Machine-learning estimates for real and hypothetical materials.

With ML-DFT (r2SCAN), we obtain for V3P (Pnma) a predicted band gap of 0.00 eV.

With ML-hybrid DFT (HSE06), we obtain for interstitial Th in SrTh2Se5 (P21/c) (remark: further charges may be stable) a donor level (+1/0) above E_v of 1.96 eV.

With ML-DFT (r2SCAN), we obtain for Ga2La4Ba2Ge7 (I4/mmm) a predicted band gap of 0.00 eV.

Calculations on AuVNd2I2O6 (P2/m) with ML-hybrid DFT (HSE06) (remark: 4f levels left out) yield a predicted band gap of 1.19 eV.